Machine-learning estimates, not calculations

Within estimated r²SCAN+rVV10, the tetragonal TaAs(101)/cubic TiN(100) interface is found to have a work of separation of 1.32 J/m².
Pm-3m YPt3(100) on Pna21 ZnGeN2(100) was studied in estimated r²SCAN+rVV10 (remark: this method failed a lab check: work of separation), where its work of separation equals 2.57 J/m².
Fd-3m YRh2(100) on Pm-3m YAg(110) was studied in estimated r²SCAN+rVV10, where its work of separation equals 3.19 J/m².
the cubic Li(110)/cubic BN(110) interface was studied in estimated r²SCAN+rVV10 (remark: this method failed a lab check: work of separation), where its work of separation equals 1.39 J/m².
Within estimated r²SCAN+rVV10, the hexagonal WC(10-11)/monoclinic CoGe(001) interface is found to have a work of separation of 4.07 J/m².
Fm-3m Ca(110) on P63/mmc PtSn(10-11) was studied in estimated r²SCAN+rVV10, where its work of separation equals 3.04 J/m².
Pnma Ni3B(010) on P63/mmc K3Sb(0001) was studied in estimated r²SCAN+rVV10 (remark: this method failed a lab check: work of separation), where its work of separation equals 1.16 J/m².
P63/mmc CrSb(0001) on Fm-3m Pt(111) was studied in estimated r²SCAN+rVV10, where its work of separation equals 3.96 J/m².
Within estimated r²SCAN+rVV10, the monoclinic ZrTe3(001)/cubic ZrN(100) interface is found to have a work of separation of 1.26 J/m².
the orthorhombic V3B4(001)/cubic Ge(110) interface was studied in estimated r²SCAN+rVV10 (remark: this method failed a lab check: work of separation), where its work of separation equals 3.79 J/m².
the orthorhombic NiB(110)/orthorhombic Zr3AlN(021) interface was studied in estimated r²SCAN+rVV10, where its work of separation equals 4.48 J/m².
the V(110)–FeSi-structured RhSi(001) interface was studied in estimated r²SCAN+rVV10 (remark: this method has passed no lab check, and failed one on pairs that react), where its work of separation equals 4.4 J/m².
the hexagonal Re(0001)/tetragonal Ta2Ni(110) interface was studied in estimated r²SCAN+rVV10, where its work of separation equals 5.59 J/m².
Within estimated r²SCAN+rVV10, Pm-3m YPd3(100) on Fm-3m ScSb(100) is found to have a work of separation of 2.97 J/m².
the hexagonal Pd2Si(0001)/orthorhombic Pd3B(010) interface was studied in estimated r²SCAN+rVV10, where its work of separation equals 3.04 J/m².
the tetragonal La2BiO2(103)/tetragonal FePd(101) interface was studied in estimated r²SCAN+rVV10, where its work of separation equals 1.6 J/m².
Within estimated r²SCAN+rVV10, the tetragonal NbAs(001)/hexagonal CaIn2P2(0001) interface (remark: this method failed a lab check: work of separation) is found to have a work of separation of 2.86 J/m².
Within estimated r²SCAN+rVV10, the cubic YRh2(111)/rhombohedral AlF3(0001) interface (remark: this method failed a lab check: work of separation) is found to have a work of separation of 2.09 J/m².
Within estimated r²SCAN+rVV10, the cubic ErMg(100)/cubic RbCl(100) interface (remark: this method failed a lab check: work of separation) is found to have a work of separation of 0.35 J/m².
P63/mmc YSF(0001) on P63/mmc WS2(0001) was studied in estimated r²SCAN+rVV10, where its work of separation equals 0.23 J/m².
the trigonal Sb2Te(0001)/tetragonal Sn(110) interface was studied in estimated r²SCAN+rVV10, where its work of separation equals 0.55 J/m².
Within estimated r²SCAN+rVV10, P3121 AlAsO4(01-12) on P42/mnm ZnSb2O6(101) is found to have a work of separation of 1.51 J/m².
the cubic Pd(110)/tetragonal Nb3B2(100) interface was studied in estimated r²SCAN+rVV10, where its work of separation equals 5.55 J/m².
Bi(0001) on B-ended ScB2(0001) (aluminium diboride structure) was studied in estimated r²SCAN+rVV10 (remark: this method has passed no lab check, and failed one on pairs that react), where its work of separation equals 1.57 J/m².
Within estimated r²SCAN+rVV10, Fdd2 Y3Ge5(010) on P63/mmc Re(10-10) is found to have a work of separation of 3.2 J/m².
Pm-3m NbRh3(100) on P4/nmm Ta2Se(001) was studied in estimated r²SCAN+rVV10, where its work of separation equals 1.68 J/m².
Within estimated r²SCAN+rVV10, the tetragonal Pt2Si(100)/tetragonal Bi2OS2(001) interface (remark: this method failed a lab check: work of separation) is found to have a work of separation of 0.82 J/m².
Within estimated r²SCAN+rVV10, the tetragonal NbP(101)/cubic TaC(100) interface is found to have a work of separation of 2.15 J/m².
P-3m1 Ba5Ta4O15(0001) on P-3m1 MgBe2N2(0001) was studied in estimated r²SCAN+rVV10, where its work of separation equals 0.87 J/m².
Within estimated r²SCAN+rVV10, the monoclinic TaSb2(001)/rhombohedral Ba3W2O9(01-12) interface (remark: this method failed a lab check: work of separation) is found to have a work of separation of 1.1 J/m².
Within estimated r²SCAN+rVV10, P63/mmc Lu(10-11) on P63/mmc MoTe2(0001) (remark: this method failed a lab check: work of separation) is found to have a work of separation of 1.72 J/m².
Within estimated r²SCAN+rVV10, the orthorhombic TiGe2(010)/cubic CdS(100) interface (remark: this method failed a lab check: work of separation) is found to have a work of separation of 1.38 J/m².